Machine-learning estimates, not calculations

ML-predicted r²SCAN+rVV10 run on film of CuMnAs(001) on InGaN2(010) [wurtzite (10-10)] (remark: this method failed a lab check: work of separation) finished: work of separation = 2.32 J/m²
ML-predicted r²SCAN+rVV10 run on film of Cu3TaS4(100) on KI(100) finished: work of separation = 0.51 J/m²
ML-predicted r²SCAN+rVV10 run on film of ScN(100) on SiO2(100) (P4_12_12) finished: work of separation = 2.16 J/m²
ML-predicted r²SCAN+rVV10 run on film of Gd2BiO2(101) on NiAl(110) finished: work of separation = 1.21 J/m²
ML-predicted r²SCAN+rVV10 run on Ba(110) deposited on PtCoO2(01−12) (delafossite structure) (remark: this method has passed no lab check, and failed one on pairs that react) finished: work of separation = 2.31 J/m²
ML-predicted r²SCAN+rVV10 run on film of Ga(100) on Zr2InN(0001) finished: work of separation = 3.55 J/m²
ML-predicted r²SCAN+rVV10 run on film of Fe4N(110) on CdP2(100) (remark: this method failed a lab check: work of separation) finished: work of separation = 1.85 J/m²
ML-predicted r²SCAN+rVV10 run on I4/mmm In(101) on R-3c NaNO3(0001) (remark: this method failed a lab check: work of separation) finished: work of separation = 0.27 J/m²
ML-predicted r²SCAN+rVV10 run on film of CaNb2O4(010) on CuInO2(01-12) finished: work of separation = 1.3 J/m²
ML-predicted r²SCAN+rVV10 run on R-3m Bi3Se4(0001) on Pm-3m VRh3(100) finished: work of separation = 2.94 J/m²
ML-predicted r²SCAN+rVV10 run on film of ScPt3(100) on NaF(100) (remark: this method failed a lab check: work of separation) finished: work of separation = 0.61 J/m²
ML-predicted r²SCAN+rVV10 run on film of KO(010) on HgCdO2(100) finished: work of separation = 0.75 J/m²
ML-predicted r²SCAN+rVV10 run on film of MgTe(11-20) on FeS2(100) finished: work of separation = 0.61 J/m²
ML-predicted r²SCAN+rVV10 run on CoAl(110) on TiO2(101) (anatase structure) (remark: this method failed a lab check: a work of adhesion's change between two substrates) finished: work of separation = 1.11 J/m²
ML-predicted r²SCAN+rVV10 run on P63/mmc Er(0001) on P42/mnm IrO2(101) finished: work of separation = 5.81 J/m²
ML-predicted r²SCAN+rVV10 run on Co(0001) deposited on B-terminated ReB2(0001) (rhenium diboride structure) (remark: this method has passed no lab check, and failed one on pairs that react) finished: work of separation = 4.12 J/m²